Machine-learning estimates, not calculations

4H-carborundum (space group P63mc), Co interstitial adjacent to a Sn dopant on a C site by estimated HSE06 (remark: shallow levels aren't counted) -> (2+/+) charge transition level above the VBM 0.68 eV
c-diindium trioxide, native O interstitial adjacent to a Cl dopant on an O site by ML-HSE06 (remark: shallow levels aren't counted) -> (2+/+) charge transition level above the VBM 0.43 eV
elemental silicon (Si), native Si interstitial adjacent to the Co interstitial by ML-HSE06 (remark: shallow levels aren't counted) -> (0/-) charge transition level above the VBM 0.95 eV
wurtzite GaN (space group P63mc), Ca on Ga's site next to Sc on Ga's site by ML-estimated HSE06 (remark: shallow levels aren't counted) -> (+/0) charge transition level above the VBM 0.07 eV
rhombohedral perovskite lanthanum aluminium oxide, Cl interstitial adjacent to a Ca dopant on a La site by ML-estimated HSE06 (remark: shallow levels aren't counted) -> (2+/+) charge transition level above the VBM 0.35 eV
α-quartz germanium(IV) oxide (space group P3121), Zn dopant on a Ge site adjacent to a Sr dopant on a Ge site by ML-estimated HSE06 (remark: shallow levels aren't counted) -> (3-/4-) charge transition level above the VBM 4.26 eV
zinc-blende SiGe (space group F-43m), B on Ge's site next to interstitial C, an ordered alloy by ML-estimated HSE06 (remark: shallow levels aren't counted) -> (0/-) charge transition level above the VBM 0.64 eV
ordered Hf0.5Zr0.5O2 (space group Pc), Si dopant on a Hf site adjacent to a Na dopant on a Zr site, alloy with ordered site occupancy by ML-HSE06 (remark: shallow levels aren't counted) -> (0/-) charge transition level above the VBM 1.03 eV
hexagonal lanthanum sesquioxide (space group P-3m1), Ni interstitial adjacent to an I dopant on an O site by ML-estimated HSE06 (remark: shallow levels aren't counted) -> (2-/3-) charge transition level above the VBM 5.11 eV
monoclinic HfO2 (space group P21/c), As on O's site next to interstitial N by estimated HSE06 (remark: shallow levels aren't counted) -> (0/2-) charge transition level above the VBM 3.32 eV
aluminium arsenide (AlAs), Al-site vacancy adjacent to a Cl dopant on an As site by ML-predicted HSE06 (remark: shallow levels aren't counted) -> (0/-) charge transition level above the VBM 0.85 eV
anatase titanium(IV) oxide (space group I41/amd), Ge dopant on a Ti site adjacent to a Fe dopant on a Ti site by estimated HSE06 (remark: shallow levels aren't counted) -> (0/-) charge transition level above the VBM 1.47 eV